Surrogate-model predictions

[ML-estimated HSE06] hexagonal La2O3, nearest-neighbor pair of a Be_i interstitial and a C_La substitution: energy released by the reaction C_La(-1) + Be_i(0) → C_La–Be_i(-1) = 2.57 eV
[ML-predicted HSE06] monoclinic ZrO2, first-neighbour pair formed by S substituting for O and Ge on the Zr sublattice: neutral complex dissociation energy = 1.42 eV
[ML-estimated HSE06] monoclinic HfO2, interstitial Co paired with a vacancy on the Hf sublattice at nearest-neighbour distance: reaction energy gain for v_Hf(-2) + Co_i(+2) → v_Hf–Co_i(0) = 4.05 eV
[ML-predicted HSE06] crystalline InGaZnO4, with Ga and Zn ordered in rows, Ga_O-La_Zn complex: fixed-charge binding energy (q = +4) = -0.8 eV
[ML-HSE06] cubic GaP, Li on Ga's site next to a vacancy of P (remark: shallow levels aren't counted): ε(+1/-1) above the valence band maximum = 0.7 eV
[ML-HSE06] β-Ga2O3, 1NN complex of Cd at a site normally held by Ga with C occupying one Ga site: binding energy in the neutral charge state = 4.16 eV
[ML-predicted r2SCAN] SiC, Hf_C bound to a nearest-neighbour C vacancy with charge 0, 3C: migration barrier = 5.94 eV
[estimated r2SCAN] C (Fd-3m), interstitial Ru diffusion, diamond-cubic, charge +2: migration enthalpy = 3.15 eV
[ML-HSE06] β-Si3N4, 1NN complex of a vacancy on the N sublattice with the Be interstitial (remark: shallow levels aren't counted): -2/-3 ionization level above the VBM = 5.43 eV
[ML-estimated HSE06] zircon-type HfSiO4, Zn atom occupying a Hf site paired with the O vacancy: complex binding energy for total charge -4 = -0.7 eV
[estimated HSE06] w-AlN, nearest-neighbour configuration of the N_i defect and the La-on-Al substitution: complex binding energy, La_Al(0) + N_i(0) → La_Al–N_i(0) = 0.46 eV
[ML-HSE06] Si (silicon), pair made of vanadium at an interstitial site and vanadium at an interstitial site: binding energy of the complex (neutral defects, positive if bound) = 1.5 eV
[ML-estimated HSE06] cassiterite (SnO2), Sb substituting for Sn beside Ca substituting for Sn (remark: shallow levels aren't counted): 0/-1 transition level relative to the CBM (downward) = 1.96 eV
[ML-estimated HSE06] α-quartz SiO2 (P3221), nearest-neighbor pair of Zn at a Si site and a Ga_Si substitution: binding energy when E_F lies at mid-gap = -1.41 eV
[ML-HSE06] α-Al2O3, As on Al's site next to interstitial O (remark: shallow levels aren't counted): position of the -2/-4 level above the VBM = 6.69 eV
[surrogate HSE06] wurtzite GaN (P63mc), one Ca atom in place of a host Ga atom as a nearest neighbour of the Fe_i defect: equilibrium binding energy at mid-gap = 0.84 eV